Surrogate-model predictions for known or invented materials (not first-principles results):

Q: What does ML-r2SCAN give for HfV2Ni4As4 (Pm)?
A: The elastic constant (C33) is 251 GPa.

Q: What does ML-r2SCAN give for Mn2Cr3Co5Ni4Ir9 (Cm)?
A: The elastic constant (C33) is 383 GPa.